junction between CaHfO3 and PbGe0.25Ti0.75O3, strained to CaTiO3 (001) by an ML model of a dielectric-dependent hybrid with spin–orbit coupling (remark: this method failed a lab check) => hole barrier from the first layer into the second -1.57 eV
Ba3W2O9(01-12) [R-3c] grown on NiO(100) [Fm-3m] by ML-r2SCAN+rVV10 with HSE06 band edges => valence offset (film less substrate) -1.76 eV
Sc3Ti4Al24V8 in P4mm by ML-r²SCAN => predicted band gap 0.00 eV
PaZn2B2Ir in P4/mmm by ML-r²SCAN => resistivity at 300 K 28.4 μΩ cm